We used a machine-learned model to estimate what the named method would give for every value below; these are not calculations or measurements. Some random noise has been added.

We report the ML-estimated HSE06 binding energy (separated minus paired, all defects neutral) for a single Fe atom replacing Te immediately neighbouring Ba at a site normally held by Te in monolayer MoTe2 as about 0.9 eV.
Entry for the Hf interstitial and the N_i defect in adjacent positions in the SiC (P63mc) lattice: ML-estimated HSE06 pair binding energy (energy of the isolated neutral defects minus that of the neutral pair) = about 3.1 eV.
The value we adopt for the ML-estimated HSE06 defect-pair binding energy of a single F atom replacing O and the N_O substitutional defect in adjacent positions in the TiO2 (I41/amd) lattice (remark: all defects neutral) is 2.97 eV.
Note that the ML-estimated HSE06 binding energy (neutral pair relative to its separate neutral parts, positive if bound) for a pair of adjacent defects in α-Al2O3 comprising one W atom in an interstitial position and the Zr_i defect is about 1.0 eV.
Result for a defect pair in zinc-blende AlAs with Cr at an interstitial site next to one Ti atom in an interstitial position (remark: all defects neutral), ML-estimated HSE06 level, pairwise binding energy: 1.39 eV.
For a vacancy on the Te sublattice next to Sn occupying one Zn site in zinc-blende ZnTe, ML-estimated HSE06 gives the pair dissociation energy (energy needed to split the neutral pair into isolated neutral defects) as 2.2 eV.
For Sc substituting for Ga next to an extra Ni atom between lattice sites in zinc-blende GaP (remark: all defects neutral), the defect-pair binding energy at the ML-estimated HSE06 level of theory is about 0.39 eV.
With exchange and correlation described by ML-estimated HSE06, the neutral-pair binding energy (positive when the pair is more stable than its separate neutral parts) for orthorhombic Si2N2O containing a single Hf interstitial and the Se-on-O substitution as nearest neighbours is 0.23 eV.
The predicted defect binding energy (pair and separate parts all uncharged, positive means bound) for the 1NN complex of a single O vacancy with one vanadium atom in an interstitial position in ZrSiO4, using ML-estimated HSE06, is 3.20 eV.
